Formula; Symmetry; Functional; Volume [Å³/atom]
Cr2Ir; Fd-3m; ML-r²SCAN; 12